## HfGa3 on AlGaN2(000-1)
ML-DFT (r2SCAN) results
interface energy: 0.68 J m⁻²

## Mg2Er on Si(111)
ML-DFT (r2SCAN) results
interface energy: -0.14 J m⁻²

## RuO2 on GaAs(001)
ML-DFT (r2SCAN) results
interface energy: -1.53 J m⁻²

## ScPd2Ga on top of AlP (001)
ML-DFT (r2SCAN) results
interface energy: 0.49 J m⁻²

## Fe3N on top of Si (001), with Sb segregated at the interface
ML-DFT (r2SCAN) results
interface energy: 2.00 J m⁻²

## WN on ZnSe(001)
ML-DFT (r2SCAN) results
interface energy: -0.66 J m⁻²

## ScAs on top of 3C-SiC (110)
ML-DFT (r2SCAN) results
interface energy: 2.58 J m⁻²

## NiB on top of Si (001), with N segregated at the interface
ML-DFT (r2SCAN) results
interface energy: 0.42 J m⁻²

## Ni2P on top of AlP (110)
ML-DFT (r2SCAN) results
interface energy: 1.03 J m⁻²

## ZrMo2 on top of CdTe (110)
ML-DFT (r2SCAN) results
interface energy: 0.70 J m⁻²

## WIr3 on top of ZnTe (001)
ML-DFT (r2SCAN) results
interface energy: 1.68 J m⁻²

## LaRh2 on top of 4H-SiC (0001)
ML-DFT (r2SCAN) results
interface energy: 0.91 J m⁻²

## CoSi on top of CdSe (10-10)
ML-DFT (r2SCAN) results
interface energy: 1.89 J m⁻²

## HfOs on top of CdZnTe2 (110)
ML-DFT (r2SCAN) results
interface energy: 1.00 J m⁻²

## Fe5Si3 on top of Si (110)
ML-DFT (r2SCAN) results
interface energy: 1.78 J m⁻²

## YRh5 on top of AlGaN2 (0001)
ML-DFT (r2SCAN) results
interface energy: 0.44 J m⁻²